Rough figures, taken from calculations and perturbed at random.

For the Se_Si defect coordinated to 2 Ti and 3 Si at site 2 in plane 2 of Si/a-Ti0.50Si0.50 junction sample 14, we find the approximate r2SCAN (VASP, relaxed, force limit: 0.01) electron barrier height shift to be 0.30 eV.
As for C on Ga's site next to Ca on Ga's site in wurtzite GaN (P63mc), the pairing energy for neutral pair from neutral constituents (> 0 is attractive) with approximate DFT-HSE06 comes out at about 3.60 eV.
Using approximate DFT-r2SCAN, we find that the upper bound to the energy barrier for migration in three dimensions for Ga diffusing interstitially in rutile tin(IV) oxide (P42/mnm, q=+3) is 2.29 eV.
Evaluating the E(d = 4.2 Å) − E(nearest pair) for q = +1 (lowest found) for N on O's site next to a vacancy of O in cubic Sc2O3 (Ia-3) with approximate DFT-r2SCAN gives 0.16 eV.
Within approximate DFT-HSE06, the metastable acceptor ionization energy (0/−) for the (Si_Zr + O_i) complex in monoclinic zirconium(IV) oxide (P21/c) comes to about 2.76 eV.
